Machine-learning estimates for possibly hypothetical materials.

When PdAu<sub>6</sub>Zn<sub>2</sub> [No. 136] is calculated with ML-r²SCAN, the bare plasma frequency ω<sub>pl</sub> is 6.62 eV.

When GdBi<sub>3</sub>Cu<sub>4</sub>Mo<sub>8</sub>O<sub>32</sub>(013) surface [No. 2] is calculated with ML-r²SCAN, the ionization potential is 5.54 eV.

When Sc<sub>7</sub>Nb<sub>2</sub>B<sub>6</sub>O<sub>6</sub> [No. 176] is calculated with ML-r²SCAN, the bare plasma frequency ω<sub>pl</sub> is 2.29 eV.

We ran ML-r2SCAN+rVV10 on Pm-3m CuAu3(100) on P42/nmc HfO2(101) (remark: this method failed a lab check) and found that its work of separation is 1.08 J m-2.

We ran ML-GGA-PBEsol on Ti<sub>13</sub>Rh<sub>4</sub>Au<sub>15</sub>N<sub>6</sub>(110) surface [No. 221] and found that its surface energy σ is 1.87 J m-2.

When monolayer BiOCl on PdTe2 is calculated with ML-r2SCAN+rVV10, the unrelaxed work of separation W<sub>sep</sub> is 0.22 J m-2.

When the (0001) surface of Sr6CaSe3 [R-3m] is calculated with ML-r²SCAN, the surface energy σ is 0.42 J m-2.

We ran ML-r²SCAN on the Mn<sub>3</sub>Pt/a-Al<sub>2</sub>O<sub>3</sub> interface, interfacial oxygen 7 nm⁻² (remark: a learned potential made the glass) and found that its unrelaxed work of separation is 2.05 J m-2.

We ran ML-r2SCAN+U on VB<sub>2</sub>O<sub>4</sub> [No. 9] and found that its bulk modulus is 194 GPa.

We ran ML-r²SCAN on H solute in Ni at 800 K and found that its free energy of grain boundary segregation is -0.27 eV.

When 73SiO<sub>2</sub>–12.4Ta<sub>2</sub>O<sub>5</sub>–14.6SrO glass (mol%) is calculated with an ML model of a learned potential, the density is 3.70 g/cm³.

When the interface of GaAsSb (81.25% Sb) with Al<sub>0.625</sub>Ga<sub>0.375</sub>As<sub>0.4375</sub>P<sub>0.5625</sub>, coherently strained to (110)-oriented GaAs is calculated with ML-HSE06+SOC (remark: this method failed a lab check), the ΔE<sub>c</sub> (Al<sub>0.625</sub>Ga<sub>0.375</sub>As<sub>0.4375</sub>P<sub>0.5625</sub> relative to GaAs<sub>0.1875</sub>Sb<sub>0.8125</sub>) is 0.20 eV.

When the (02-21) surface of Ti10Al3C5N2 [R-3m] is calculated with an ML model of the study of adsorption in HSE06 (starting from r2SCAN's structures), the hybrid-DFT (HSE06) adsorption energy for *H is -1.12 eV.

We ran ML-HSE06 on a vacant Nb site in FeAl<sub>7</sub>Nb<sub>8</sub>O<sub>32</sub> [No. 6] (remark: further charges may be stable) and found that its acceptor level (0/-) above E<sub>v</sub> is 1.77 eV.

We ran ML-r²SCAN on calcium titanate [No. 140] and found that its electron effective mass is 0.79 m_e.

We ran ML-r²SCAN on Mg4Ni3Pd [R-3m] and found that its formation energy is -0.26 eV per atom.